AuBe gate electrode on amorphous Al2O3 by ML-r2SCAN (remark: a learned potential made the glass) => work of separation W_sep without relaxation 2.15 J/m^2
crystalline W3Ga gate electrode on amorphous ZrO2 by ML-r2SCAN (remark: a learned potential made the glass) => work of separation W_sep without relaxation 2.60 J/m^2
crystalline BaMoC2 gate electrode on amorphous Al2O3, interfacial oxygen 7 nm⁻² by ML-r2SCAN (remark: a learned potential made the glass) => work of separation W_sep without relaxation 1.97 J/m^2
largely disordered Y3Rh gate electrode on amorphous ZrO2 by ML-r2SCAN (remark: a learned potential made the glass) => work of separation W_sep without relaxation 4.68 J/m^2